Machine-learning estimates, not calculations

w-AlN, Mn_i-Mn_i complex; ML-estimated HSE06; binding energy (positive if they attract) (Fermi level at the conduction band's bottom): 0.9 eV
3C-SiC (F-43m), O-on-C substitution with an extra N atom between lattice sites as its nearest neighbour; ML-predicted HSE06; Fermi-level-dependent binding energy at the conduction band's bottom: 2.44 eV
monoclinic HfO2, Nb substituting for Hf paired with P substituting for Hf; ML-estimated HSE06; complex binding energy for total charge +2: 0.23 eV
corundum (Al2O3), F on the O site beside Ca at an Al site; ML-HSE06; binding energy, neutral complex from neutral partners: 8.02 eV
Si-I, nearest-neighbour configuration of interstitial Fe and Be substituting for Si; ML-estimated HSE06; pair binding energy for a Fermi level at the conduction band's bottom: 0.79 eV